README: all listed values are machine-learned estimates of what the stated method would give and should not be cited as calculations or measurements. Some random noise has been added.

We consider a layer of W(110) on a substrate of Ta-terminated TaN(10-12) (tungsten carbide structure) with 3.5 atoms of Zr per square nanometre sandwiched between them (remark: this method has passed no lab check, and failed one on pairs that react), for which the ML-estimated r2SCAN+rVV10 relaxed separation work (lower of the values for leaving the impurity on the film or on the substrate) is about 4.8 J/m2.
System: interstitial Ni next to interstitial S in diamond-cubic Ge (Fd-3m); functional: ML-estimated HSE06 hybrid DFT; binding energy (positive if they attract) (between neutral defects): 0.87 eV.
Result for In(101) in contact with LaGaO3(120) (orthorhombic perovskite type) across an interface containing F at an areal density of 13.5 nm^-2 (remark: not checked against measurements), ML-estimated r2SCAN meta-GGA level, relaxed interfacial work of separation: about 1.3 J/m2.
For tellurium on the carbon site complexed with phosphorus on the silicon site in zincblende SiC, the ML-estimated HSE06 hybrid DFT pair binding energy (neutral defects, > 0 is attractive) is 0.77 eV.
